Rough figures, taken from calculations and perturbed at random

Crystal & Case & Functional & (1+/0) charge transition level above the VBM [eV] \\
\hline
monoclinic HfO$_{2}$ & Cu interstitial next to In at the Hf position & approximate HSE06 hybrid DFT & 2.48 \\